# Surrogate-model predictions for known or invented materials (not simulated directly)

- P63/mmc Tm(10-10) on P21/c As2S3(010): ML-r²SCAN+rVV10 with HSE06 band edges (remark: this method failed a lab check; 4f levels left out) n-type Schottky barrier 1.41 eV
- ZrS(001)/Li2AgSb(100) interface: ML-r²SCAN+rVV10 with HSE06 band edges (remark: this method failed a lab check) n-type Schottky barrier 1.00 eV
- Bi(01-12)/Sb2S3(100) interface: ML-r²SCAN+rVV10 with HSE06 band edges (remark: this method failed a lab check) n-type Schottky barrier 0.32 eV
- LiPb(11-20)/AgAlSe2(110) interface: ML-r²SCAN+rVV10 with HSE06 band edges (remark: this method failed a lab check) n-type Schottky barrier 0.62 eV
- Au(110)/ZrGeTe4(010) interface: ML-r²SCAN+rVV10 with HSE06 band edges (remark: this method failed a lab check) n-type Schottky barrier 0.39 eV
- Immm V3B4(001) on Fm-3m CaO(100): ML-r²SCAN+rVV10 with HSE06 band edges (remark: this method failed a lab check) n-type Schottky barrier 0.95 eV
- Pbcn Mo2C(010) on Pmc21 InGaN2(100) [wurtzite (11-20)]: ML-r²SCAN+rVV10 with HSE06 band edges (remark: this method failed a lab check) n-type Schottky barrier -0.23 eV
- ScAl3(111)/CuAlSe2(110) interface, lattice match 4: ML-r²SCAN+rVV10 with HSE06 band edges (remark: this method failed a lab check) n-type Schottky barrier 0.89 eV
- VN(100)/Sc2O3(110) interface: ML-r²SCAN+rVV10 with HSE06 band edges (remark: this method failed a lab check) n-type Schottky barrier 1.84 eV
- Nb6C5(021)/KLaO2(0001) interface: ML-r²SCAN+rVV10 with HSE06 band edges (remark: this method failed a lab check) n-type Schottky barrier 4.38 eV
- Co2MnSi(110)/cubic C(110) interface, lattice match 2: ML-r²SCAN+rVV10 with HSE06 band edges (remark: this method failed a lab check) n-type Schottky barrier 4.27 eV
- Ta2C(0001)/Ba2PdF6(111) interface: ML-r²SCAN+rVV10 with HSE06 band edges (remark: this method failed a lab check) n-type Schottky barrier 1.42 eV
- Pm-3m PdCu3(111) on F-43m ZnTe(110): ML-r²SCAN+rVV10 with HSE06 band edges (remark: this method failed a lab check) n-type Schottky barrier 1.05 eV
- Ti3Al(0001)/Rb2Se3(110) interface: ML-r²SCAN+rVV10 with HSE06 band edges (remark: this method failed a lab check) n-type Schottky barrier 1.00 eV
- HfN(100)/InGaO3(11-20) interface: ML-r²SCAN+rVV10 with HSE06 band edges (remark: this method failed a lab check) n-type Schottky barrier -0.26 eV
- Zr(10-11)/BeAl2O4(100) interface: ML-r²SCAN+rVV10 with HSE06 band edges (remark: this method failed a lab check) n-type Schottky barrier 3.87 eV